Approximate values from a learned model for known or invented materials (not first-principles results).

At the ML-r²SCAN level, SrWZn2Al2 [P-3m1] shows a width of the hyperbolic region of 0.000 eV. According to ML-r2SCAN+rVV10, TlLaSe₂ [R3̄m] has a κph,min of 0.377 W/(m K). According to ML-r2SCAN+rVV10, HfSnS4 [Cmc21] has an elastic stiffness constant C66 of 24.3 GPa. At the ML-r2SCAN shifted to the HSE06 gap level, Mg2FeCuSO7 [Cmm2] shows a refractive index n (λ → ∞) of 1.93.